Calculated results with some random noise added

{"formula": "4H-silicon carbide", "sg": "P63mc", "case": "complex formed by a C monovacancy and a Sc-for-Si substitution (V(C)–Sc(Si))", "xc": "approximate HSE06 hybrid DFT", "E_bind (> 0 is attractive) for (Sc(Si)–V(C))• from Sc(Si)′ + V(C)•• [eV]": 2.58}
{"formula": "baddeleyite-type hafnium oxide", "case": "complex formed by an Y-for-Hf substitution and a Si-for-Hf substitution (Y(Hf)–Si(Hf))", "xc": "approximate HSE06 hybrid DFT", "E_bind (> 0 is attractive) for (Si(Hf)–Y(Hf))′ from Si(Hf)× + Y(Hf)′ [eV]": 0.01}